Update: Pb3P2Se8 ML-estimated minimum direct gap is 1.1 eV.